RbLi2BiPbO5 in P21/m, #11 was studied in ML-r²SCAN, where its bulk modulus equals 59 GPa.
Os3Al on amorphous Al2O3, with 7 interfacial O atoms per nm² was studied in ML-r²SCAN (remark: a learned potential made the glass), where its unrelaxed work of separation equals 2.34 J/m².